Surrogate-model predictions

Within surrogate r2SCAN, B in interstitial configuration, q = +1 in Cu2O [Pn-3m] (cuprite) is found to have a rate-limiting migration barrier of 1.01 eV.
The V_Si-Cr_i pair in 4H-SiC was studied in ML-HSE06 (remark: shallow levels aren't counted), where its ε(-1/-2) − E_V equals 2.33 eV.